Estimates, from a fitted model

For each compound: ML-estimated formation enthalpy [eV/atom]; ML-estimated polycrystalline bulk modulus [GPa]; ML-estimated Debye temperature [K]; ML-estimated thermal conductivity [W/m·K]; ML-estimated volume per atom [Å³]
Fe3WO6: -1.78, 150, 400, 2.66, 11.02
HfTi2O6: -3.44, 180, 559, 3.40, 11.03
Ni(AlCl4)2 [P-3m1]: -1.58, 13, 202, 1.45, 24.8
ReSiO4: -2.25, 160, 523, 9.8, 10.72
Te3F2 [P21/c]: -0.98, 25, 172, 1.23, 24.3
Si2Pt3: -0.65, 210, 276, 30.5, 14.87
CsAgS: -0.83, 17, 131, 0.61, 31.8
V2Co7: -0.10, 190, 504, 32.8, 11.17
MgTeO4: -1.88, 150, 574, 18.1, 10.98
Pd12As5: -0.41, 150, 205, 10.0, 15.22
Lu0.95In0.05Cl3: -2.51, 21, 177, 1.87, 29.1
thallium(III) bromide: -0.58, 13, 104, 0.433, 33.8
NaHoBr3F19: -1.73, 14, 198, 0.83, 15.51
ErBrO: -3.28, 45, 230, 3.73, 20.0
Cs2KLuI6: -1.73, 12, 105, 0.471, 47.2
Cs3WI6Cl: -1.16, 11, 98.0, 0.468, 43.6
MnOs: -0.05, 260, 413, 42.8, 13.18
GaCo2N: -0.27, 210, 451, 6.8, 10.46
LiS2: -0.75, 35, 381, 2.91, 17.83
NdBH6 [R-3m]: -0.37, 47, 409, 2.98, 9.28
NaHCl2: -1.42, 15, 244, 2.07, 21.2
AsTl: 0.00, 49, 171, 3.90, 28.5
EuSeS3: -1.12, 34, 218, 1.66, 23.7
Zr2Ce: -0.07, 55, 181, 9.9, 26.9